Surrogate-model predictions

monoclinic HfO2, interstitial Li next to interstitial Ni; surrogate HSE06; binding energy (positive if they attract) (Li_i(+1) + Ni_i(-1) → Li_i–Ni_i(0)): 0.55 eV
ZrO2 (P21/c), O-site C with an adjacent O vacancy [-2], monoclinic; ML-r2SCAN; diffusion barrier: 2.92 eV
SiC, Co_i, q = +1, 4H; ML-predicted r2SCAN; long-range migration barrier: 2.23 eV
theta-Al2O3, one Cl atom in an interstitial position adjacent to an interstitial Co atom; estimated HSE06; neutral complex dissociation energy: 2.63 eV